cubic SrTiO<sub>3</sub>(100)/tetragonal ThOS(001) heterojunction | ML-r²SCAN+rVV10 with HSE06 band edges | valence band discontinuity ΔE<sub>v</sub> (positive if higher in the film): 0.2 eV
GaGeAsS (P-6m2), (0001) surface, from the bulk band edges | ML-HSE06 | IP: 5.3 eV
amorphous Ti0.6In0.4N1.2 on GaN | ML-r²SCAN with hybrid band edges (remark: a learned potential made the glass; this method failed a lab check) | conduction-edge offset (insulator relative to the semiconductor): -0.3 eV
SrZn2NSi (P-42m) | ML-r²SCAN | modulus of rigidity (G): 51 GPa
Mg1 O6 Sc1 Te1 (P23, no. 195) | ML-r²SCAN+U (remark: without LO-TO splitting) | highest optical phonon frequency at Γ: 739 cm^-1
(101)-oriented Ge1 O2 surface (P4<sub>2</sub>/nmc, no. 137) | ML-r²SCAN+rVV10 | IP: 8.3 eV
Hf<sub>19</sub>Te<sub>72</sub>S<sub>9</sub> glass | ML-r²SCAN+rVV10 (remark: a learned potential made the glass) | ρ: 6.3 g/cm3
In1 S3 Sb1 (P2<sub>1</sub>/m, no. 11), 300 K | ML-r²SCAN+rVV10 | lattice thermal conductivity κ<sub>pure</sub> of isotopically pure material: 2.4 W/mK
PtPb<sub>4</sub> on top of diamond(111) | ML-r²SCAN with HSE06 band edges (remark: this method failed a lab check) | n-type SBH: 4.1 eV
Ce5ZrN6 (C2/m), (20-1) surface | ML-r²SCAN | workfunction: 2.4 eV
Si<sub>86</sub>N<sub>14</sub> glass (2.488 g/cm3) | ML-r²SCAN+rVV10 (remark: a learned potential made the glass) | E-modulus: 132 GPa
BaB2Se4 (Cccm), interstitial H, in the growth that favours it most | ML-r²SCAN+rVV10 with HSE06 band edges (remark: further charges may be stable) | formation energy (E<sub>F</sub> = E<sub>g</sub>/2): 1.7 eV
β-(In<sub>x</sub>Ga<sub>1−x</sub>)<sub>2</sub>O<sub>3</sub> (x = 0.125)/β-Al<sub>1.25</sub>In<sub>0.25</sub>Ga<sub>0.5</sub>O<sub>3</sub> interface, coherently strained to (−201)-oriented β-In<sub>0.25</sub>Ga<sub>1.75</sub>O<sub>3</sub> | an ML model of a dielectric-dependent hybrid + SOC (remark: this method failed a lab check) | conduction band discontinuity ΔE<sub>c</sub> (positive if higher in the second layer): 0.7 eV
(110)-oriented Ba2 O4 Si1 surface (P2<sub>1</sub>/m, no. 11), from the bulk band edges | ML-HSE06 | IP: 5.3 eV
(100)-oriented B4 Ba2 Pt5 surface (C2/m, no. 12) | ML-GGA-PBEsol | surface formation energy: 0.9 J m-2
body-centered cubic Mo, Ru as a dilute alloying solute | ML-r²SCAN | solution energy E<sub>sol</sub> (elemental solute reference): 0.6 eV